Neural-network predictions for materials that may not exist.

When a barium vacancy in BaSr2Bi2 (#15) is calculated with ML-hybrid DFT (HSE06) (remark: further charges may be stable), the (-/0) level's depth below the conduction band minimum is 1.0 eV.
We ran ML-hybrid DFT (HSE06) on aluminum at the silicon position in CdSiAsP (#9) (remark: further charges may be stable) and found that its (-/0) level's depth below the conduction band minimum is 1.8 eV.
We ran ML-hybrid DFT (HSE06) on H on O's site in SrCuGdOSe2 (P21/m) (remark: further charges may be stable) and found that its (-/0) level's depth below the conduction band minimum is 0.9 eV.
When iron at the lanthanum position in LaY2Mo4O16F (#2) is calculated with ML-hybrid DFT (HSE06) (remark: further charges may be stable), the (-/0) level's depth below the conduction band minimum is 2.3 eV.
We ran ML-r²SCAN with HSE06 band edges on aluminum at the beryllium position in BeZnSe2 (#26) (remark: further charges may be stable) and found that its (-/0) level's depth below the conduction band minimum is 0.2 eV.
We ran ML-r²SCAN with HSE06 band edges on a phosphorus antisite on the boron site in B3As2P (#9) (remark: further charges may be stable) and found that its (-/0) level's depth below the conduction band minimum is 0.0 eV.
When Li on Ca's site in CaInO(BO3) (C2/m) is calculated with ML-r²SCAN with HSE06 band edges (remark: further charges may be stable), the (-/0) level's depth below the conduction band minimum is 3.5 eV.
When chlorine at the oxygen position in magnesium orthostannate (Mg2SnO4) (#74) is calculated with ML-hybrid DFT (HSE06) (remark: further charges may be stable), the (-/0) level's depth below the conduction band minimum is 0.0 eV.